Surrogate-model predictions

- monoclinic HfO2 (P21/c), V_O defect paired with an extra Co atom between lattice sites at nearest-neighbour distance: ML-HSE06 (remark: shallow levels aren't counted) transition level above valence band (+4/+3) 2 eV